Learned estimates of DFT results for possibly hypothetical materials

perovskite RhScO$_3$ (121) / ML-r2SCAN+rVV10 / surface energy: 2.11 J m-2
TaGe$_9$ (100) [No. 63] / ML-r²SCAN / surface energy: 0.79 J m-2